Surrogate-model predictions for known or invented materials.

ZnSc<sub>2</sub>O(BO<sub>3</sub>)<sub>2</sub> (space group No. 155) was studied in ML-r2SCAN with spin–orbit coupling, where its r2SCAN+SOC band gap equals 4.54 eV.
Cs2NiH4 (space group I4/mmm) was studied in ML-r2SCAN with spin–orbit coupling, where its r2SCAN+SOC band gap equals 1.42 eV.
Au6H4F3N (space group P212121) was studied in ML-r2SCAN with spin–orbit coupling, where its r2SCAN+SOC band gap equals 0.54 eV.
rubidium sodium yttrium bromide (RbNa<sub>2</sub>YBr<sub>6</sub>) (space group No. 146) was studied in ML-r2SCAN with spin–orbit coupling, where its r2SCAN+SOC band gap equals 4.83 eV.
Within ML-r2SCAN with spin–orbit coupling, sodium barium scandium telluride (NaBaScTe<sub>3</sub>) (space group No. 15) is found to have a r2SCAN+SOC band gap of 1.01 eV.
Within ML-r2SCAN with spin–orbit coupling, Hf<sub>4</sub>Al<sub>2</sub>H<sub>4</sub>O<sub>13</sub> (space group No. 4) is found to have a r2SCAN+SOC band gap of 5.13 eV.
lithium thallium oxide (LiTlO<sub>2</sub>) (space group No. 141) was studied in ML-r2SCAN with spin–orbit coupling, where its r2SCAN+SOC band gap equals 0.69 eV.
barium strontium indium oxide (BaSr<sub>2</sub>In<sub>2</sub>O<sub>6</sub>) (space group No. 107) was studied in ML-r2SCAN with spin–orbit coupling, where its r2SCAN+SOC band gap equals 1.48 eV.
Li<sub>4</sub>Dy<sub>4</sub>Cr<sub>7</sub>SO<sub>32</sub> (space group No. 155) was studied in ML-r2SCAN with spin–orbit coupling (remark: 4f levels left out), where its r2SCAN+SOC band gap equals 2.53 eV.
Within ML-r2SCAN with spin–orbit coupling, Ga(BF<sub>4</sub>)<sub>3</sub> (space group No. 176) is found to have a r2SCAN+SOC band gap of 7.29 eV.
cesium strontium scandium fluoride (CsSrScF<sub>6</sub>) (space group No. 74) was studied in ML-r2SCAN with spin–orbit coupling, where its r2SCAN+SOC band gap equals 7.06 eV.
Within ML-r2SCAN with spin–orbit coupling, Li<sub>3</sub>GdAt<sub>6</sub> (space group No. 5) is found to have a r2SCAN+SOC band gap of 1.49 eV.
scandium niobium oxide (ScNbO<sub>4</sub>) (space group No. 12) was studied in ML-r2SCAN with spin–orbit coupling, where its r2SCAN+SOC band gap equals 3.81 eV.
Within ML-r2SCAN with spin–orbit coupling, Sr<sub>2</sub>MgAsN (space group No. 74) is found to have a r2SCAN+SOC band gap of 0.76 eV.
CuMg<sub>2</sub>AsSe<sub>2</sub> (space group No. 119) was studied in ML-r2SCAN with spin–orbit coupling, where its r2SCAN+SOC band gap equals 0.56 eV.
Within ML-r2SCAN with spin–orbit coupling, CaCdOS (space group No. 186) is found to have a r2SCAN+SOC band gap of 2.44 eV.
Within ML-r2SCAN with spin–orbit coupling, Cs<sub>3</sub>K<sub>3</sub>BaSb<sub>6</sub>S<sub>14</sub> (space group No. 5) is found to have a r2SCAN+SOC band gap of 2.02 eV.
Within ML-r2SCAN with spin–orbit coupling, potassium yttrium scandium sulfide (K<sub>3</sub>YSc<sub>2</sub>S<sub>6</sub>) (space group No. 12) is found to have a r2SCAN+SOC band gap of 2.24 eV.
Bi<sub>2</sub>NSF (space group No. 119) was studied in ML-r2SCAN with spin–orbit coupling, where its r2SCAN+SOC band gap equals 0.82 eV.
Within ML-r2SCAN with spin–orbit coupling, Ca<sub>2</sub>BN<sub>2</sub>Cl (space group No. 62) is found to have a r2SCAN+SOC band gap of 3.77 eV.
thallium gold fluoride (TlAuF<sub>4</sub>) (space group No. 15) was studied in ML-r2SCAN with spin–orbit coupling, where its r2SCAN+SOC band gap equals 1.85 eV.
Within ML-r2SCAN with spin–orbit coupling, CsAsF<sub>6</sub> (space group No. 166) is found to have a r2SCAN+SOC band gap of 6.55 eV.
Cs<sub>2</sub>TiTe<sub>3</sub>O<sub>12</sub> (space group No. 166) was studied in ML-r2SCAN with spin–orbit coupling, where its r2SCAN+SOC band gap equals 2.40 eV.
Within ML-r2SCAN with spin–orbit coupling, C<sub>22</sub>H<sub>18</sub>O<sub>8</sub>Pb (space group No. 5) is found to have a r2SCAN+SOC band gap of 3.07 eV.
Within ML-r2SCAN with spin–orbit coupling, Sn<sub>2</sub>H<sub>3</sub>Pb<sub>5</sub>Se<sub>3</sub>Cl<sub>11</sub> (space group No. 9) is found to have a r2SCAN+SOC band gap of 2.03 eV.
barium selenide (BaSe<sub>2</sub>) (space group No. 15) was studied in ML-r2SCAN with spin–orbit coupling, where its r2SCAN+SOC band gap equals 1.01 eV.
strontium yttrium oxide (SrY<sub>2</sub>O<sub>4</sub>) (space group No. 8) was studied in ML-r2SCAN with spin–orbit coupling, where its r2SCAN+SOC band gap equals 4.15 eV.
sodium lithium magnesium hydride (Na<sub>2</sub>LiMg<sub>2</sub>H<sub>7</sub>) (space group No. 113) was studied in ML-r2SCAN with spin–orbit coupling, where its r2SCAN+SOC band gap equals 4.28 eV.
Within ML-r2SCAN with spin–orbit coupling, cesium rubidium silver iodide (Cs<sub>2</sub>RbAgI<sub>4</sub>) (space group No. 5) is found to have a r2SCAN+SOC band gap of 3.34 eV.
Within ML-r2SCAN with spin–orbit coupling, C<sub>6</sub>H<sub>8</sub>CoO<sub>4</sub> (space group No. 15) is found to have a r2SCAN+SOC band gap of 1.86 eV.
Sm<sub>2</sub>Y<sub>3</sub>Sc<sub>3</sub>Ag<sub>8</sub>Se<sub>4</sub>S<sub>12</sub> (space group No. 15) was studied in ML-r2SCAN with spin–orbit coupling (remark: 4f levels left out), where its r2SCAN+SOC band gap equals 1.62 eV.
Sc<sub>2</sub>Te<sub>4</sub>SO<sub>14</sub> (space group No. 2) was studied in ML-r2SCAN with spin–orbit coupling, where its r2SCAN+SOC band gap equals 3.86 eV.